A fitted model's guesses for real and hypothetical materials:

With ML-DFT (r2SCAN), we obtain for MgTi4AlP2 in P-6m2 a predicted band-gap energy of 0.00 eV.
Calculations on CsCuAl3Si in I41md with ML-r²SCAN+rVV10 yield a predicted band-gap energy of 0.00 eV.